Rough figures, taken from calculations and perturbed at random

compound & symmetry & case & method & remark & result \\
\hline
m-HfO$_{2}$ & - & N on the O site adjacent to a F interstitial defect & approximate HSE06 & N_O–F_i(0) can rearrange into a lower defect; N_O–F_i can rearrange into a lower defect; F_i can rearrange into a lower defect & binding energy (positive if they attract) (N_O(+1) + F_i(-1) → N_O–F_i(0)) 1.86 eV \\
wurtzite AlN & P63mc & Ga on Al's site next to Ge on Al's site & approximate HSE06 & - & binding energy (positive if they attract) (Fermi level at the conduction band's bottom) 0.41 eV \\
4H-SiC & - & B on the Si site adjacent to Cl on the C site & approximate HSE06 & - & binding energy (positive if they attract) (Fermi level at mid-gap) 3.05 eV \\
wurtzite GaN & #186 & In on the Ga site adjacent to Sc on the Ga site & approximate HSE06 & - & binding energy (positive if they attract) (In_Ga(0) + Sc_Ga(0) → In_Ga–Sc_Ga(0)) -0.32 eV \\
zinc-blende GaAs & F-43m & Se on As's site next to a vacancy of As & approximate HSE06 & Se_As–v_As can rearrange into a lower defect; v_As can rearrange into a lower defect & binding energy (positive if they attract) (Fermi level at the valence band's top) -0.55 eV \\
baddeleyite (ZrO$_{2}$) & - & C on the O site adjacent to an O vacancy & approximate HSE06 & C_O–v_O(+6) may not be converged; the host may rearrange around C_O(+4) & binding energy (positive if they attract) (C_O(+4) + v_O(+2) → C_O–v_O(+6)) -0.47 eV \\
β-Ga2O3 & C2/m & Si on Ga's site next to Zn on Ga's site & approximate HSE06 & - & binding energy (positive if they attract) (Fermi level at the conduction band's bottom) 0.79 eV \\
diamond cubic Si & Fd-3m & interstitial N next to interstitial O & approximate HSE06 & - & binding energy (positive if they attract) (between neutral defects) 1.13 eV \\
HfZrO4 & Pc & C on O's site next to Y on Zr's site, an ordered alloy & approximate HSE06 & - & binding energy (positive if they attract) (C_O(-1) + Y_Zr(-1) → C_O–Y_Zr(-2)) 0.06 eV \\